About these data: all values are estimated by a machine-learned model of the named method and are neither calculated nor measured. Some random noise has been added.

For the interface between Rh(001) and corundum-type Ga2O3(11-20) containing 11.7 atoms/nm² of H (remark: this method failed a lab check: a work of adhesion's change between two substrates), the work of separation (relaxed separated slabs minus the joined interface, per unit area, with the impurity on its preferred side) expected from estimated r2SCAN+rVV10 is 1.2 J/m².
Estimated r2SCAN+rVV10 predicts the relaxed adhesion energy (work per area to split the interface, minimized over which surface keeps the impurity) for an overlayer of Ni(001) on SrO-ended cubic perovskite-type SrTiO3(001) with F at 4.0 atoms per nm² at the buried interface (remark: this method failed a lab check: a work of adhesion's change between two substrates) to be 0.9 J/m².
Here the film-substrate work of separation (including relaxation, with the impurity remaining on the surface where it is more stable) for Au(111)/Ti-ended 211 MAX-type Ti2SC(0001) with O at 12.9 atoms per nm² between film and substrate (remark: not checked against measurements) is given by estimated r2SCAN as 0.0 J/m2.
Estimated r2SCAN+rVV10 predicts the relaxed adhesion energy (work per area to split the interface, minimized over which surface keeps the impurity) for the Sn(100)-on-LiTaO3(10-10) (lithium niobate structure) interface carrying 7.8e14 atoms/cm² of B (remark: this method failed a lab check: a work of adhesion's change between two substrates) to be about 0.7 J/m².
For pseudobrookite-type Ta3N5(110) coated with Mo(110), with 8.9e14 B atoms per square centimetre at the boundary (remark: not checked against measurements), estimated r2SCAN gives the relaxed separation energy per unit area as about 1.4 J/m².
In the estimated r2SCAN+rVV10 description of a film of Cu3Au(111) on Ni2Si(101) (Co2Si structure) with Mn at a coverage of 0.81 ML at the interface (remark: this method has passed no lab check, and failed one on pairs that react), the relaxed film-substrate work of separation is about 4.0 J/m².
Modelling the NiAl(110)/FeB-type TiB(101) interface with 1.2e15 N atoms per square centimetre (remark: not checked against measurements) with estimated r2SCAN, one finds that the work of separation is about 2.28 J/m2.
The table lists the estimated r2SCAN+rVV10 relaxed separation energy per unit area for the interface between Sn(100) and B-ended ZrB2(0001) (aluminium diboride structure) containing an amount of C equivalent to 1/2 ML (remark: this method has passed no lab check, and failed one on pairs that react) as about 1.72 J/m².
The estimated r2SCAN+rVV10 functional places the relaxed separation energy per unit area for the Ir(111)-on-baddeleyite-type ZrO2(001) interface carrying 9.9 atoms of Si per square nanometre (remark: this method failed a lab check: a work of adhesion's change between two substrates) at about 1.88 J/m2.
Result for Ti-ended 211 MAX-type Ti2AlN(0001) covered first with 13.1 atoms/nm² of C and then with K(110) (remark: this method has passed no lab check, and failed one on pairs that react), estimated r2SCAN+rVV10 level, work of separation (relaxed separated slabs minus the joined interface, per unit area, with the impurity on its preferred side): 1.8 J/m2.
Estimated r2SCAN+rVV10 | the Nb(110)/ZrO2(100) (polar orthorhombic hafnia structure) interface after the addition of an amount of P equivalent to 0.30 ML (remark: this method failed a lab check: a work of adhesion's change between two substrates) | relaxed work of adhesion | 1.85 J/m²
Turning to the NiAl(110)/olivine-type BeAl2O4(100) boundary decorated with S at a dose of 1.1e15 cm^-2 (remark: not checked against measurements), the estimated r2SCAN relaxed work of separation (cost per unit area of detaching the film, with the impurity on the more favourable face) amounts to 0.3 J/m2.
